Surrogate-model predictions

ML-HSE predicts that Be on Hf's site next to C on O's site in HfO2 (Pca21) has a binding energy (positive if they attract) (Be_Hf(-2) + C_O(-2) → Be_Hf–C_O(-4)) of -0.68 eV.